Surrogate-model predictions for real and hypothetical materials.

Within ML-r2SCAN meta-GGA, Ag$_2$C$_2$O$_4$ (space group P2$_1$/c) is found to have a band-gap shift per unit pressure of -28 meV/GPa.
Within ML-r2SCAN+U, TiAs$_2$O$_7$ (space group P2$_1$) is found to have a band-gap shift per unit pressure of 38 meV/GPa.
cesium hydride (CsH$_2$) (space group C2/m) was studied in ML-r2SCAN meta-GGA, where its band-gap shift per unit pressure equals -80 meV/GPa.
Within ML-r2SCAN meta-GGA, strontium silver rhodium fluoride (SrAgRhF$_6$) (space group P312) is found to have a band-gap shift per unit pressure of -2 meV/GPa.
ScMnO3 (space group Pnnm) was studied in ML-r2SCAN+U, where its band-gap shift per unit pressure equals -8 meV/GPa.
Within ML-r2SCAN meta-GGA, LaRhTeO$_6$ (space group P$\bar{3}$1c) is found to have a band-gap shift per unit pressure of 19 meV/GPa.
Within ML-r2SCAN meta-GGA, FrAlF4 (space group Pmmn) is found to have a band-gap shift per unit pressure of 136 meV/GPa.
Within ML-r2SCAN meta-GGA, In2Ga4HO8F (space group P312) is found to have a band-gap shift per unit pressure of 40 meV/GPa.
Cd$_5$Te$_4$Se (space group P3m1) was studied in ML-r2SCAN meta-GGA, where its band-gap shift per unit pressure equals 26 meV/GPa.
tantalum rhenium oxide (TaReO$_6$) (space group P2$_1$/m) was studied in ML-r2SCAN meta-GGA, where its band-gap shift per unit pressure equals 19 meV/GPa.
Ta$_3$Cr$_3$Bi$_3$WO$_{21}$ (space group C2) was studied in ML-r2SCAN+U, where its band-gap shift per unit pressure equals -5 meV/GPa.
Within ML-r2SCAN+rVV10, strontium magnesium selenide (Sr$_3$MgSe$_4$) (space group P4/mmm) is found to have a band-gap shift per unit pressure of -35 meV/GPa.
Within ML-r2SCAN+U, CaCr3S3O13 (space group P21/m) is found to have a band-gap shift per unit pressure of -4 meV/GPa.
zinc nickel oxide (Zn$_4$NiO$_5$) (space group C2/m) was studied in ML-r2SCAN+U, where its band-gap shift per unit pressure equals 26 meV/GPa.
Within ML-r2SCAN meta-GGA, As$_8$Se$_2$S (space group R32) is found to have a band-gap shift per unit pressure of -174 meV/GPa.
Within ML-r2SCAN meta-GGA, Sc$_2$Ag$_3$Sb$_5$S$_{12}$ (space group P$\bar{4}$2$_1$m) is found to have a band-gap shift per unit pressure of -46 meV/GPa.
Within ML-r2SCAN meta-GGA, strontium thulium titanium oxide (Sr$_3$Tm$_2$Ti$_{11}$O$_{28}$) (space group Cc) (remark: 4f levels left out) is found to have a band-gap shift per unit pressure of 7 meV/GPa.
Within ML-r2SCAN+U, Pr14Ti7Mn7Tc3O48 (space group P21/m) (remark: 4f levels left out) is found to have a band-gap shift per unit pressure of -17 meV/GPa.
Within ML-r2SCAN meta-GGA, MnGa2Se3S (space group P1) is found to have a band-gap shift per unit pressure of 44 meV/GPa.
Within ML-r2SCAN meta-GGA, CdYO(BO$_3$) (space group Pnma) is found to have a band-gap shift per unit pressure of 34 meV/GPa.
BaAl$_2$GeS$_6$ (space group P1) was studied in ML-r2SCAN meta-GGA, where its band-gap shift per unit pressure equals -53 meV/GPa.
melilite-type Ca$_2$Al$_2$GeO$_7$ was studied in ML-r2SCAN meta-GGA, where its band-gap shift per unit pressure equals 34 meV/GPa.
Within ML-r2SCAN+U, BeCu3V4O12 (space group P-1) is found to have a band-gap shift per unit pressure of -7 meV/GPa.
radium chromium tin oxide (RaCr$_2$SnO$_6$) (space group R3) was studied in ML-r2SCAN+U, where its band-gap shift per unit pressure equals 19 meV/GPa.
manganese titanium oxide (MnTi$_{23}$O$_{48}$) (space group Cm) was studied in ML-r2SCAN+U, where its band-gap shift per unit pressure equals 10 meV/GPa.
Within ML-r2SCAN meta-GGA, Ca7GeP6 (space group Pbcn) is found to have a band-gap shift per unit pressure of -19 meV/GPa.
Within ML-r2SCAN meta-GGA, AgMgScCl6 (space group P-31c) is found to have a band-gap shift per unit pressure of -101 meV/GPa.
Within ML-r2SCAN meta-GGA, SrIn$_2$Ag$_2$Sn$_2$S$_7$ (space group P2$_1$/m) is found to have a band-gap shift per unit pressure of -28 meV/GPa.
Within ML-r2SCAN meta-GGA, AgPd(ClO$_3$)$_3$ (space group P$\bar{1}$) is found to have a band-gap shift per unit pressure of -16 meV/GPa.
Cu$_3$Sb$_4$O$_6$F$_6$ (space group R3m) was studied in ML-r2SCAN+U, where its band-gap shift per unit pressure equals -12 meV/GPa.
ZrAs$_2$O$_5$ (space group C2/c) was studied in ML-r2SCAN meta-GGA, where its band-gap shift per unit pressure equals -11 meV/GPa.
Ba$_2$Ca$_3$Cu$_{10}$P$_{10}$S$_{30}$ (space group I$\bar{4}$2d) was studied in ML-r2SCAN meta-GGA, where its band-gap shift per unit pressure equals -7 meV/GPa.